According to ML-r²SCAN+U, MnCrO4 (manganese(II) chromate) (C2/m) (remark: without LO-TO splitting) has an ω_max(Γ) of 969 1/cm.
According to ML-r²SCAN+U, KRb3Li2V2O8 (F-43m) has an effective mass of a hole (m*h) of 6 m0.
According to ML-DFT (r2SCAN), the (103) face of VGaO4 (I-4) has a H2O adsorption energy (r2SCAN) of -1.2 eV.
At the ML-r²SCAN+rVV10 level, a two-layer TiNbS4 slab (remark: this method failed a lab check) shows an ideal work of separation of 0.35 J m⁻².
At the ML model of a learned potential level, amorphous As33Sc10S57 shows a dens. of 3.0 g/cm³.
At the ML-HSE06 + spin-orbit coupling level, In0.6875Al0.3125As0.375P0.625/AlAs on InP(001) (remark: this method failed a lab check) shows a CBM of AlAs relative to In0.6875Al0.3125As0.375P0.625 of 0.1 eV.
According to ML-DFT (r2SCAN), HfRu2Zn (I4/mmm) has a shear elastic modulus of 74 GPa.
At the ML-r²SCAN+rVV10 level, cubic Ir(111) covered by cubic BaO(100) (remark: this method failed a lab check) shows a work of separation W_sep of 1.2 J m⁻².
According to ML-r²SCAN+rVV10, BaCaTl2Ag2S4 (P-3m1) (remark: without LO-TO splitting) has an ω_max(Γ) of 270 1/cm.
According to ML-r²SCAN+rVV10 with HSE06 band edges, a MAX-phase V2GaC(0001) contact to monoclinic MnPS3(001) (remark: this method failed a lab check) has an n-SBH of 1.5 eV.
According to ML-r²SCAN+rVV10 with HSE06 band edges, the orthorhombic Ca2Ge(001)/proustite Ag3AsS3(11-20) heterojunction has a VBM of Ca2Ge relative to Ag3AsS3 of 1.0 eV.
At the ML-DFT (r2SCAN) level, Zn2SiTe4 (Pnma) (at 300 K) shows an isotopically pure κph of 3 W/mK.